Estimates from a network trained on simulations for possibly hypothetical materials (not first-principles results):

crystal; symmetry; case; method; remark; result
tetragonal Ba1 Cd3 Te4; No. 121; neutral Cd vacancy, under cadmium-rich conditions; ML-r²SCAN+rVV10; -; formation energy 2.14 eV
hexagonal Ga3 Mg3 Sc2; No. 193; -; ML-DFT-r2SCAN; -; estimated electronic band gap 0.00 eV
rhombohedral Hf31 La21 Mn1 N25 (202̄5) surface; No. 146; -; ML-DFT-r2SCAN; -; vacuum work function 2.81 eV
monoclinic Ca3 Ga2 P4; No. 15; Ga self-interstitial; ML-r²SCAN with HSE06 band edges; further charges may be stable; (1+/0) CTL above the VBM 1.27 eV
cubic ordered Cs₀.₆Rb₀.₄MnF₃; No. 221; -; ML-r²SCAN+U; -; effective mass of holes 15.1 m0
SnGaGeSe glass (atomic ratio Sn:Ga:Ge:Se = 21:16:22:41); -; -; ML-r²SCAN+D3; a learned potential made the glass; estimated Eg excluding tail states 1.41 eV
amorphous Si65Al20Mg15 oxide; -; -; ML-r²SCAN with HSE06's shift; "a learned potential made the glass; this method failed a lab check"; estimated optical band gap Eg from the Tauc plot 6.50 eV
tetragonal In1 Sb3 Se4; No. 139; -; ML-r²SCAN+rVV10; -; estimated electronic band gap 0.00 eV
cubic Cs2 F6 Li1 Pb1; No. 225; -; ML-DFT-r2SCAN; -; unscreened plasma frequency 1.21 eV
GeTeS glass (atomic ratio Ge:Te:S = 32:44:24); -; -; ML-DFT-r2SCAN; a learned potential made the glass; static dielectric constant ε0 17.5
orthorhombic Nb2 O4 Sr1; No. 25; -; ML-DFT-HSE06; -; estimated electronic band gap 1.76 eV
MnSnF4; P-1; Mn and F on each other's sites, charge: 0; ML-r²SCAN+U; -; formation energy of a pair of neighbouring anti-site defects 3.28 eV
cubic Br6 Mn15 O20; No. 225; -; ML-r²SCAN+U; -; E_f -1.84 eV atom⁻¹
Cs2NbBr4F2; C2/m; -; ML-r²SCAN+rVV10; -; effective mass of holes 35 m0
triclinic Al5 B6 Co1 O18; No. 2; neutral B vacancy, under boron-rich conditions; ML-DFT-r2SCAN; -; formation energy 9.92 eV
Ni3Be4Al; P4/mmm; -; ML-DFT-r2SCAN; -; estimated electronic band gap 0.00 eV
monoclinic As2 O12 Rb2 Se1 U1; No. 3; -; ML-DFT-r2SCAN; -; r2SCAN-BTE orientationally averaged lattice thermal conductivity at 300 K in the isotopically pure limit 0.74 W/(m K)
Rh2Si on c-BN(110); -; -; ML-DFT-r2SCAN; -; interface energy per unit area 3.85 J/m²
SnGePSe glass (atomic ratio Sn:Ge:P:Se = 30:18:9:43); -; -; ML-r²SCAN with HSE06's shift; "a learned potential made the glass; this method failed a lab check"; estimated optical band gap Eg from the Tauc plot 0.67 eV
triclinic O6 Th1 Zr2 (001) surface; No. 2; -; ML-DFT-r2SCAN; -; ionisation energy 6.51 eV
Al₂O₃ with a Fe₃Cr metal gate; -; -; ML-DFT-r2SCAN; a learned potential made the glass; rigid work of separation 2.13 J/m²
Y6Ce2N; Fm-3m; neutral N vacancy, N-rich; ML-DFT-r2SCAN; -; formation energy 3.94 eV
(Ge,Pa)Ox-inserted amorphous SiO₂/HfO₂ (inserted cations: 75% Ge, 25% Pa); -; -; ML-DFT-r2SCAN; "a learned potential made the glass; this method failed a lab check; the HfO2 is largely crystalline"; ΔVT -0.129 V
CaAg2TiS4; I-42m; (110) surface; ML-r²SCAN+rVV10; -; ionisation energy 5.92 eV
tetragonal Mn2 O12 S4 Zr1; No. 125; -; ML-r²SCAN+U and HSE06; -; static relative permittivity 9.4
Nb₂GaC (0001) [P6₃/mmc]/AlN (101̄0) [P6₃mc] interface; -; -; ML-r²SCAN+rVV10 with HSE06 band edges; this method failed a lab check; n-type SBH 2.52 eV
SnTe glass (atomic ratio Sn:Te = 49:51); -; -; ML-r²SCAN+rVV10; a learned potential made the glass; dens. 5.82 g/cm³
orthorhombic Bi4 La5 S1; No. 71; -; ML-DFT-HSE06; -; estimated electronic band gap 0.00 eV
Ir(001) on B2O3(01−11) (trigonal boria structure); -; -; ML-r²SCAN+rVV10 with HSE06 band edges; -; n-type SBH 4.08 eV
CaSnO₃/Ba₀.₅Sr₀.₅TiO₃ heterostructure grown on Sr₀.₅Pb₀.₅SnO₃(001); -; -; an ML model of a dielectric-dependent hybrid + SOC; this method failed a lab check; valence band offset of the first layer with respect to the second layer -1.07 eV
Ti₂AlN/GaAs (110) stack; -; -; ML-DFT-r2SCAN; -; interface energy per unit area -0.35 J/m²
NaNbO₃/KNb₀.₅Sb₀.₅O₃ heterostructure grown on LaScO₃(001); -; -; an ML model of a dielectric-dependent hybrid + SOC; this method failed a lab check; valence band offset of the first layer with respect to the second layer 0.41 eV